At the ML-r2SCAN+rVV10 level, Li₃PO₄ (lithium orthophosphate) in Pmn2₁, #31 (remark: without LO-TO splitting) shows a maximum zone-center phonon frequency (no LO-TO splitting) of 1051 cm⁻¹.
At the ML-r2SCAN+rVV10 level, Ag₂TiF₆ (silver hexafluorotitanate) in R3̄, #148 (remark: without LO-TO splitting) shows a maximum zone-center phonon frequency (no LO-TO splitting) of 618 cm⁻¹.
At the ML-r2SCAN meta-GGA level, ScGaO₃ in C2/c, #15 (remark: without LO-TO splitting) shows a maximum zone-center phonon frequency (no LO-TO splitting) of 749 cm⁻¹.
According to ML-r2SCAN meta-GGA, NaAgYb₂F₈ in Cmcm, #63 (remark: without LO-TO splitting) has a maximum zone-center phonon frequency (no LO-TO splitting) of 473 cm⁻¹.
According to ML-r2SCAN meta-GGA, La₂Sc₃FeTe₆Rh in Pmm2, #25 (remark: without LO-TO splitting) has a maximum zone-center phonon frequency (no LO-TO splitting) of 249 cm⁻¹.
According to ML-r2SCAN meta-GGA, BaReAsO₇ in P2₁, #4 (remark: without LO-TO splitting) has a maximum zone-center phonon frequency (no LO-TO splitting) of 1000 cm⁻¹.
At the ML-r2SCAN+rVV10 level, C₁₇H₁₅ClO₂S in P1̄, #2 (remark: without LO-TO splitting) shows a maximum zone-center phonon frequency (no LO-TO splitting) of 3134 cm⁻¹.
At the ML-r2SCAN meta-GGA level, Pb₂YSbO₆ in C2/c, #15 (remark: without LO-TO splitting) shows a maximum zone-center phonon frequency (no LO-TO splitting) of 727 cm⁻¹.
At the ML-r2SCAN meta-GGA level, Ag₂Pd(SO₄)₂ in P1̄, #2 (remark: without LO-TO splitting) shows a maximum zone-center phonon frequency (no LO-TO splitting) of 1206 cm⁻¹.
According to ML-r2SCAN meta-GGA, RbK₂YF₆ in P2₁/c, #14 (remark: without LO-TO splitting) has a maximum zone-center phonon frequency (no LO-TO splitting) of 466 cm⁻¹.
According to ML-r2SCAN meta-GGA, Co₂OAl in Fm3̄m, #225 (remark: without LO-TO splitting) has a maximum zone-center phonon frequency (no LO-TO splitting) of 556 cm⁻¹.
At the ML-HSEsol level, InGaSb2 in P-4m2 (remark: without LO-TO splitting) shows a maximum zone-center phonon frequency (no LO-TO splitting) of 212 cm⁻¹.
According to ML-r2SCAN meta-GGA, RhF3 in Fd-3m (remark: without LO-TO splitting) has a maximum zone-center phonon frequency (no LO-TO splitting) of 593 cm⁻¹.
According to ML-r2SCAN+rVV10, SrPS₄ in P1̄, #2 (remark: without LO-TO splitting) has a maximum zone-center phonon frequency (no LO-TO splitting) of 625 cm⁻¹.
At the ML-r2SCAN+rVV10 level, CuNpSe2 in P21/c (remark: without LO-TO splitting) shows a maximum zone-center phonon frequency (no LO-TO splitting) of 191 cm⁻¹.
At the ML-HSEsol level, Pb2TeCl2 in P-3m1 (remark: without LO-TO splitting) shows a maximum zone-center phonon frequency (no LO-TO splitting) of 165 cm⁻¹.
According to ML-r2SCAN meta-GGA, SrRh₂O₄ in P2/c, #13 (remark: without LO-TO splitting) has a maximum zone-center phonon frequency (no LO-TO splitting) of 604 cm⁻¹.
According to ML-r2SCAN meta-GGA, Mg₆Bi₃As in P3̄m1, #164 (remark: without LO-TO splitting) has a maximum zone-center phonon frequency (no LO-TO splitting) of 282 cm⁻¹.
At the ML-r2SCAN+U level, SrFe₄O₇ in P6₃/m, #176 (remark: without LO-TO splitting) shows a maximum zone-center phonon frequency (no LO-TO splitting) of 772 cm⁻¹.
At the ML-r2SCAN+rVV10 level, Hg3BeSe4 in I-42m (remark: without LO-TO splitting) shows a maximum zone-center phonon frequency (no LO-TO splitting) of 454 cm⁻¹.
According to ML-r2SCAN+U, MnGeON in Pca2₁, #29 (remark: without LO-TO splitting) has a maximum zone-center phonon frequency (no LO-TO splitting) of 728 cm⁻¹.
At the ML-r2SCANh level, Cs₂CaZn₂S₄ in C2/m, #12 (remark: without LO-TO splitting) shows a maximum zone-center phonon frequency (no LO-TO splitting) of 342 cm⁻¹.
At the ML-r2SCAN+rVV10 level, Ba₂Li₃Pr₄UMn₄S₁₆ in C2/m, #12 (remark: without LO-TO splitting) shows a maximum zone-center phonon frequency (no LO-TO splitting) of 393 cm⁻¹.
According to ML-r2SCAN meta-GGA, Ba5CaMg3Be15N16 in P3 (remark: without LO-TO splitting) has a maximum zone-center phonon frequency (no LO-TO splitting) of 929 cm⁻¹.
At the ML-r2SCAN meta-GGA level, RbUO2(NO3)3 in R-3c (remark: without LO-TO splitting) shows a maximum zone-center phonon frequency (no LO-TO splitting) of 1553 cm⁻¹.
According to ML-r2SCAN meta-GGA, Ag3SO3F3 in R3 (remark: without LO-TO splitting) has a maximum zone-center phonon frequency (no LO-TO splitting) of 1014 cm⁻¹.
According to ML-r2SCAN meta-GGA, Na₃PaU₂N₆ in C2/m, #12 (remark: without LO-TO splitting) has a maximum zone-center phonon frequency (no LO-TO splitting) of 613 cm⁻¹.
According to ML-r2SCAN meta-GGA, AlSi₃C₃N in P3m1, #156 (remark: without LO-TO splitting) has a maximum zone-center phonon frequency (no LO-TO splitting) of 916 cm⁻¹.
At the ML-r2SCAN meta-GGA level, Zr₁₀Fe₂Ni₃Ge₂₀ in Cmcm, #63 (remark: without LO-TO splitting) shows a maximum zone-center phonon frequency (no LO-TO splitting) of 298 cm⁻¹.
At the ML-HSE06+D3 level, Al₁₆Zn₅In₃Te₅As₁₉ in Cmc2₁, #36 (remark: without LO-TO splitting) shows a maximum zone-center phonon frequency (no LO-TO splitting) of 395 cm⁻¹.
At the ML-r2SCAN+rVV10 level, Rb₃SbSeS₃ in R3c, #161 (remark: without LO-TO splitting) shows a maximum zone-center phonon frequency (no LO-TO splitting) of 365 cm⁻¹.
At the ML-r2SCAN meta-GGA level, Na3Pr2YO6 in Fddd (remark: without LO-TO splitting) shows a maximum zone-center phonon frequency (no LO-TO splitting) of 520 cm⁻¹.